{"formula": "amorphous Y0.7Zr0.3O1N0.43 on 4H-SiC", "xc": "ML-r2SCAN with hybrid band edges", "remark": "a learned potential made the glass; this method failed a lab check", "conduction band discontinuity (barrier for electrons) [eV]": -0.2}
{"formula": "amorphous Ta₀.₉Zn₀.₁O₂.₃₅/Si interface", "xc": "ML-r2SCAN with hybrid band edges", "remark": "a learned potential made the glass; this method failed a lab check", "conduction band discontinuity (barrier for electrons) [eV]": 0.7}
{"formula": "amorphous Fe₀.₉Ti₀.₁Te₁.₅₅/GaN interface", "xc": "ML-r2SCAN with hybrid band edges", "remark": "a learned potential made the glass; this method failed a lab check", "conduction band discontinuity (barrier for electrons) [eV]": 1.0}
{"formula": "amorphous Ca₀.₈Zr₀.₂O₁.₂/GaN interface", "xc": "ML-r2SCAN with hybrid band edges", "remark": "a learned potential made the glass; this method failed a lab check", "conduction band discontinuity (barrier for electrons) [eV]": 1.3}
{"formula": "amorphous La₀.₈Zr₀.₂O₁.₃₇N₀.₁₅/4H-SiC interface", "xc": "ML-r2SCAN with hybrid band edges", "remark": "a learned potential made the glass; this method failed a lab check", "conduction band discontinuity (barrier for electrons) [eV]": 0.2}
{"formula": "amorphous Zn₀.₈Ta₀.₂O₁.₃/1L-MoSe₂ interface", "xc": "ML-r2SCAN with hybrid band edges", "remark": "a learned potential made the glass; this method failed a lab check", "conduction band discontinuity (barrier for electrons) [eV]": 0.8}
{"formula": "amorphous LuO₀.₉₁N₀.₃₉/GaAs interface", "xc": "ML-r2SCAN with hybrid band edges", "remark": "a learned potential made the glass; this method failed a lab check", "conduction band discontinuity (barrier for electrons) [eV]": 1.3}
{"formula": "amorphous La0.8B0.2O1.5 on monolayer WS2", "xc": "ML-r2SCAN with hybrid band edges", "remark": "a learned potential made the glass; this method failed a lab check", "conduction band discontinuity (barrier for electrons) [eV]": 3.5}